Machine-learning estimates, not calculations

When a Mo2N(001)/SrSe(100) junction is calculated with estimated r2SCAN+rVV10 (remark: this method failed a lab check: work of separation), the work of separation is 1.26 J/m². When a Ti2GaN(0001)/MoB(001) junction is calculated with estimated r2SCAN+rVV10, the work of separation is 5.44 J/m². When a Pd4S(001)/Ta5B6(010) junction is calculated with estimated r2SCAN+rVV10, the work of separation is 5.01 J/m². When Fm-3m PtIn2(111) on Fm-3m ZrB12(111) is calculated with estimated r2SCAN+rVV10, the work of separation is 2.09 J/m². We ran estimated r2SCAN+rVV10 on a Ge(110)/CdTe(110) junction and found that its work of separation is 0.87 J/m². We ran estimated r2SCAN+rVV10 on a VTc(100)/Zn2V2O7(110) junction (remark: this method failed a lab check: work of separation) and found that its work of separation is 3.19 J/m². We ran estimated r2SCAN+rVV10 on a tetragonal MoO2(100)/BeSe(100) junction (remark: this method failed a lab check: work of separation) and found that its work of separation is 1.46 J/m². When a Pt3Si(11-1)/CaPtF6(11-20) junction is calculated with estimated r2SCAN+rVV10 (remark: this method failed a lab check: work of separation), the work of separation is 0.94 J/m².